Estimated by a model fitted to DFT

We ran ML-predicted HSE06 on a nearest-neighbor Naᵢ–Hᵢ pair in cubic yttria (space group Ia-3) (remark: shallow levels aren't counted) and found that its transition level above valence band (+2/0) is 3.17 eV.
When a nearest-neighbor Ti_W–Ga_W pair in 2H-tungsten diselenide (space group P6₃/mmc) is calculated with ML-HSE06 (remark: shallow levels aren't counted), the transition level above valence band (-1/-2) is 0.7 eV.
When Mg on Si's site next to interstitial Cu in α-quartz SiO2 (space group P3221) is calculated with ML-estimated HSE06 (remark: shallow levels aren't counted), the transition level above valence band (-1/-3) is 7.49 eV.
We ran surrogate HSE06 on a nearest-neighbor Y_Hf–Ca_Hf pair in HfO₂ (hafnia) (space group Pca2₁) (remark: shallow levels aren't counted) and found that its transition level above valence band (0/-1) is 0.89 eV.